Machine-learning estimates, not calculations

Task: estimate the surrogate r2SCAN+rVV10 result for P-1 HfZrO4(110) [baddeleyite (110)] on P42/mnm TiO2(110).
Answer: interface separation energy 1.03 J/m2

Q: What does surrogate r2SCAN+rVV10 give for I4/mcm AgAuF4(100) with a Fm-3m Rh(100) overlayer (remark: this method failed a lab check: work of separation)?
A: The interface separation energy is 2.28 J/m2.

Task: estimate the surrogate r2SCAN+rVV10 result for Fd-3m YRh2(100) with a Fm-3m ThSe(100) overlayer.
Answer: interface separation energy 2.63 J/m2

Task: estimate the surrogate r2SCAN+rVV10 result for I4/mmm In(110) with a P6/mmm SrPd5(10-10) overlayer.
Answer: interface separation energy 3.44 J/m2

Q: What does surrogate r2SCAN+rVV10 give for I-42m NiSi3P4(100) with a Fm-3m Li3Sb(100) overlayer?
A: The interface separation energy is 1.1 J/m2.

Task: estimate the surrogate r2SCAN+rVV10 result for P63/mmc AuSn(10-11) with an I4/mcm Zr2Si(001) overlayer.
Answer: interface separation energy 3.2 J/m2

Task: estimate the surrogate r2SCAN+rVV10 result for Pm-3m Na3OCl(110) with a Fm-3m Cs2TeCl6(110) overlayer.
Answer: interface separation energy 0.23 J/m2

Q: What does surrogate r2SCAN+rVV10 give for Im-3m Na(110) on Pm-3m BaNbO3(100)?
A: The interface separation energy is 0.8 J/m2.

Q: What does surrogate r2SCAN+rVV10 give for Amm2 BaTiO3(100) with a Pm-3m ScRh3(110) overlayer (remark: this method failed a lab check: work of separation)?
A: The interface separation energy is 2.26 J/m2.

Task: estimate the surrogate r2SCAN+rVV10 result for P63/mmc Er(0001) with a P-3m1 Co2AlSi2(01-11) overlayer.
Answer: interface separation energy 3.41 J/m2

Task: estimate the surrogate r2SCAN+rVV10 result for Imma BaAg2(112) on P4/mbm Mo3B2(110).
Answer: interface separation energy 2.7 J/m2

Task: estimate the surrogate r2SCAN+rVV10 result for P-3m1 MgI2(01-11) with a Fm-3m NaBr(100) overlayer.
Answer: interface separation energy 0.28 J/m2